Output of a DFT surrogate for possibly hypothetical materials (not simulated directly):

According to ML-r2SCAN+rVV10, Ca4Sb2Te in I-42d has a G-modulus of 26.6 GPa.
According to ML-DFT (PBEsol), SrY4NiS4 in Cmcm has a G-modulus of 46.3 GPa.
At the ML-r2SCAN meta-GGA level, Al5Si2S3 in Cmmm shows a G-modulus of 30.1 GPa.
According to ML-r2SCAN+U, UCu3O6 in C2221 has a G-modulus of 41.3 GPa.
At the ML-r2SCAN+rVV10 level, (H3O)PO3 in R3c shows a G-modulus of 14.3 GPa.
At the ML-r2SCAN+rVV10 level, Sc8GaNiTe2 in C2/m shows a G-modulus of 40.2 GPa.
At the ML-r2SCAN+rVV10 level, Te2CdGeS4 in I-4 shows a G-modulus of 10.7 GPa.
At the ML-r2SCAN+rVV10 level, La5BiSe4 in I4/m shows a G-modulus of 35.0 GPa.
According to ML-r2SCAN meta-GGA, ScHfB4 in P6/mmm has a G-modulus of 232 GPa.
According to ML-r2SCAN+rVV10, C11H14O8 in P21 has a G-modulus of 7.5 GPa.
According to ML-r2SCAN meta-GGA, LiPbB5C2Br10 in Cm has a G-modulus of 5.9 GPa.
According to ML-DFT (PBEsol), CdWN2 in Cmcm has a G-modulus of 84 GPa.
At the ML-DFT-LDA level, La2I3 in Ia-3 shows a G-modulus of 12.5 GPa.
At the ML-r2SCAN meta-GGA level, Mg3NiAg5 in P-62m shows a G-modulus of 27.9 GPa.
At the ML-r2SCAN+U level, YTa2O6 in C2/m shows a G-modulus of 71 GPa.
According to ML-r2SCAN meta-GGA, CoScTe in Cmcm has a G-modulus of 27.4 GPa.